Machine-learning estimates, not calculations

crystal & space group & system & functional & remark & result \\
\hline
rhombohedral LaAlO₃ & - & Ga dopant on an Al site adjacent to a Hf dopant on a La site (GaAl–HfLa) & surrogate hybrid DFT (HSE06) & shallow levels aren't counted & (+/2+) charge transition level above the VBM 0.09 eV \\
rhombohedral YOF & - & vacancy-assisted diffusion of substitutional La on Y sites, 3- charge state & ML-estimated hybrid DFT (HSE06) & - & migration barrier 3.15 eV \\
β-Ga₂O₃ & - & Al dopant on a Ga site adjacent to a Mo dopant on a Ga site (AlGa–MoGa) & surrogate hybrid DFT (HSE06) & shallow levels aren't counted & (0/+) charge transition level above the VBM 3.13 eV \\
zinc-blende InP & - & Cr hopping between interstitial positions, neutral charge state & surrogate DFT (r2SCAN) & - & migration barrier 0.78 eV \\
anatase TiO2 & I41/amd & interstitial O next to interstitial O & ML-predicted hybrid DFT (HSE06) & - & complex binding energy ((Oᵢ-Oᵢ) (q = 0) from Oᵢ (q = 0) + Oᵢ (q = 0), isolated defects minus complex) 0.18 eV \\
α-GaN & - & S dopant on a N site adjacent to C in an interstitial position (S_{N}–Cᵢ) & surrogate hybrid DFT (HSE06) & - & complex binding energy (neutral defects, isolated defects minus complex) 0.81 eV \\
tetragonal SnO & - & Hf dopant on a Sn site adjacent to a Hf dopant on a Sn site (HfSn–HfSn) & ML-hybrid DFT (HSE06) & - & complex binding energy ((Hf_{Sn}-Hf_{Sn}) (q = 0) from Hf_{Sn} (q = 0) + Hf_{Sn} (q = 0), isolated defects minus complex) 0.11 eV \\
α-quartz SiO₂ & - & C hopping between interstitial positions, 2+ charge state & estimated DFT (r2SCAN) & - & migration barrier 1.57 eV \\
β-Si₃N₄ & - & Hf dopant on a Si site adjacent to a Mn dopant on a Si site (HfSi–MnSi) & surrogate hybrid DFT (HSE06) & shallow levels aren't counted & (2-/-) charge transition level below the CBM 2.49 eV \\
m-ZrO₂ & - & Ba dopant on a Zr site adjacent to a C dopant on an O site (BaZr–CO) & ML-estimated hybrid DFT (HSE06) & shallow levels aren't counted & (2+/4+) charge transition level above the VBM 2.75 eV \\
alpha-quartz GeO₂ & - & Lu dopant on a Ge site adjacent to C in an interstitial position (Lu_{Ge}–Cᵢ) & surrogate hybrid DFT (HSE06) & - & complex binding energy ((Lu_{Ge}-Cᵢ) (q = +3) from Lu_{Ge} (q = +1) + Cᵢ (q = +2), isolated defects minus complex) 0.53 eV \\
Cu₂O & Pn-3m & Si dopant on a Cu site adjacent to a Si dopant on a Cu site (SiCu–SiCu) & estimated hybrid DFT (HSE06) & shallow levels aren't counted & (0/+) charge transition level above the VBM 0.99 eV \\
cubic CdTe & - & H in an interstitial position adjacent to vanadium in an interstitial position & ML-estimated hybrid DFT (HSE06) & - & complex binding energy ((Hᵢ-vanadiumᵢ) (q = +1) from Hᵢ (q = +1) + vanadiumᵢ (q = 0), isolated defects minus complex) 0.7 eV \\
zinc-blende BAs & - & vacancy-assisted diffusion of substitutional Ca on B sites, 4- charge state & ML-DFT (r2SCAN) & - & migration barrier 3.72 eV \\
HfO2 & Pca21 & S on O's site next to Y on Hf's site & ML-estimated hybrid DFT (HSE06) & shallow levels aren't counted & (3+/5+) charge transition level above the VBM 1.14 eV \\
ordered Hf₀.₅Zr₀.₅O₂ & Pc & Fe dopant on a Hf site adjacent to a Li dopant on a Hf site (FeHf–LiHf), chemically ordered alloy & ML-estimated hybrid DFT (HSE06) & - & complex binding energy ((Fe_{Hf}-Li_{Hf}) (q = -4) from Fe_{Hf} (q = -1) + Li_{Hf} (q = -3), isolated defects minus complex) -0.26 eV \\
wurtzite AlN & P6₃mc & Na dopant on an Al site adjacent to a Ta dopant on an Al site (NaAl–TaAl) & ML-hybrid DFT (HSE06) & shallow levels aren't counted & (-/0) charge transition level above the VBM 4.56 eV \\
zinc-blende AlAs & - & Sn hopping between interstitial positions, 2+ charge state & ML-predicted DFT (r2SCAN) & - & migration barrier 1.57 eV \\
MgO & Fm-3m & P on O's site next to a vacancy of Mg & ML-estimated hybrid DFT (HSE06) & - & complex binding energy ((P_{O}-V_{Mg}) (q = +5) from P_{O} (q = +5) + V_{Mg} (q = 0), isolated defects minus complex) 6.12 eV \\
2H-WSe₂ & - & F dopant on a Se site adjacent to F in an interstitial position (F_{Se}–Fᵢ) & ML-estimated hybrid DFT (HSE06) & - & complex binding energy ((F_{Se}-Fᵢ) (q = -1) from F_{Se} (q = 0) + Fᵢ (q = -1), isolated defects minus complex) 0.54 eV \\
sinoite (Si₂N₂O) & - & As dopant on a N site adjacent to vanadium in an interstitial position & ML-predicted hybrid DFT (HSE06) & - & complex binding energy ((As_{N}-vanadiumᵢ) (q = +3) from As_{N} (q = +1) + vanadiumᵢ (q = +2), isolated defects minus complex) 0.21 eV \\
zinc-blende ZnSe & - & C hopping between interstitial positions, 2+ charge state & surrogate hybrid DFT (HSE06) & - & migration barrier 1 eV \\
zinc-blende ZnTe & - & S hopping between interstitial positions, 2- charge state & ML-estimated DFT (r2SCAN) & - & migration barrier 1.2 eV \\
Al2O3 & C2/m & Ru migration by the interstitial mechanism, θ-phase, charge +4 & ML-estimated DFT (r2SCAN) & - & migration barrier 1.97 eV \\